Calculated results with some random noise added

approximate HSE06 run on HfO2 (Pca21), La on Hf's site next to Mg on Hf's site finished: binding energy E_b (La_Hf^- + Mg_Hf^2- -> (La_Hf-Mg_Hf)^3-, energy cost of separating the pair) = -0.19 eV